Estimates, from a fitted model

# ML-estimated melting point [K]; ML-estimated volume per atom V₀ [Å³]; ML-estimated formation enthalpy [eV per atom]; ML-estimated rigidity modulus [GPa]; ML-estimated coefficient of thermal expansion [10⁻⁶/K]
Sn7Os3 (Im-3m): 1593 20.7 -0.06 43.1 10
B4C4CsTl: 1816 13.68 -0.07 61 11
Na3BiS3: 987 23.5 -0.98 14.9 26
KH3O2: 523 10.47 -1.33 12.4 29
CeGa5: 1097 20.2 -0.42 41.2 16
HoPt: 2194 21.2 -1.19 39.4 12
iron(III) iodide (FeI3): 619 35.6 -0.30 7.8 28
Li8PbS6: 1148 17.59 -1.25 23.1 24